Rough figures, taken from calculations and perturbed at random

1. monoclinic Ga2O3, nearest-neighbor pair of substitutional Li on the Ga sublattice and an Al atom occupying a Ga site: approximate HSE06 position of the +1/0 level above the VBM 0.64 eV
2. wurtzite GaN, In occupying one Ga site in the first coordination shell of the Ga_i defect: approximate HSE06 +3/+1 thermodynamic level (from VBM) 1.88 eV
3. ferroelectric orthorhombic HfO2, one La atom in place of a host Hf atom next to La occupying one Hf site: approximate HSE06 (remark: the host may rearrange around La_Hf–La_Hf(+2); the host may rearrange around La_Hf–La_Hf(+1)) transition level above valence band (+2/+1) 0.64 eV
4. HfZrO4 in Pc, interstitial H next to interstitial H, an ordered alloy: approximate HSE06 binding energy evaluated at the conduction band's bottom 0.13 eV
5. α-quartz SiO2, complex of aluminum substituting for silicon and nitrogen substituting for oxygen: approximate HSE06 complex binding energy, Al_Si(-1) + N_O(-1) → Al_Si–N_O(-2) -1.69 eV
6. w-AlN, B on Al's site next to O on N's site: approximate HSE06 pair binding energy for a Fermi level at the conduction band's bottom 1.48 eV
7. α-Al2O3, C on Al's site next to Zr on Al's site: approximate HSE06 (remark: C_Al–Zr_Al(0) has rearranged away from the named sites) defect-pair binding energy for C_Al(-1) + Zr_Al(+1) → C_Al–Zr_Al(0) 2.02 eV
8. silicon, Sn_Si-Ni_i pair: approximate HSE06 (remark: Sn_Si–Ni_i(0) is lower with its parts further apart) charge-neutral pair binding energy -0.28 eV